Values estimated by a neural network for real and hypothetical materials

Task: estimate the ML-DFT-r2SCAN result for Zr2N [I41/amd].
Answer: room-temperature resistivity 47 μΩ-cm

Q: What does ML-DFT-r2SCAN give for the (10-12) face of BaHf3Se4 [P63/mmc]?
A: The work function φ is 2.97 eV.

Q: What does ML-DFT-r2SCAN give for Ti4OC4 [Cm]?
A: The compression modulus is 237 GPa.

Q: What does ML-r2SCAN+rVV10 give for RhBiSb [P21/c]?
A: The compression modulus is 111 GPa.

Task: estimate the ML-DFT-HSE06 result for vanadium substituting for Y in SrY2Si3O10 [P-1] (remark: further charges may be stable).
Answer: (1+/0) thermodynamic transition level above the valence band edge 2.13 eV

Task: estimate the ML-DFT-r2SCAN result for the (10-1) surface of Y17Ac6InO36 [P1].
Answer: surface formation energy 1.17 J/m^2

Q: What does ML-r2SCAN with HSE06 band edges give for N on O's site in SrIn2O4 [Pnma] (remark: further charges may be stable)?
A: The (1+/0) thermodynamic transition level above the valence band edge is 0.99 eV.

Task: estimate the ML-r2SCAN+rVV10 result for KCdWTe2Cl3 [R3].
Answer: hole effective mass mh* 2.03 mₑ